* Ti3Au4C2 in R-3m: ML-r2SCAN absorption of a small sphere in water (700 to 1350 nm) 4.63 μm²/μm³
* tetragonal AlGa3Sn4Y2 in P-4m2: ML-r2SCAN absorption of a small sphere in water (700 to 1350 nm) 2.84 μm²/μm³
* La8Ni2B4PbO9 in Cmmm: ML-r2SCAN absorption of a small sphere in water (700 to 1350 nm) 10.3 μm²/μm³
* orthorhombic Mg2CuSe6 in Pmma: ML-r²SCAN+rVV10 absorption of a small sphere in water (700 to 1350 nm) 11.2 μm²/μm³
* tetragonal IrZr3 in I-42m: ML-r2SCAN absorption of a small sphere in water (700 to 1350 nm) 3.95 μm²/μm³
* monoclinic LaSb3Ga3 in P21/m: ML-r2SCAN absorption of a small sphere in water (700 to 1350 nm) 3.41 μm²/μm³
* hexagonal Bi2PdHf6 in P-62m: ML-r2SCAN absorption of a small sphere in water (700 to 1350 nm) 4.41 μm²/μm³
* tetragonal SnAg4ZnY8 in P-4m2: ML-r2SCAN absorption of a small sphere in water (700 to 1350 nm) 6.90 μm²/μm³